At the ML-r2SCAN+rVV10 with HSE06 band edges level, ZnTe(110) [F-43m]/CdSnAs2(110) [I-42d], lattice match 3 shows a hole barrier from the film into the substrate of -0.21 eV.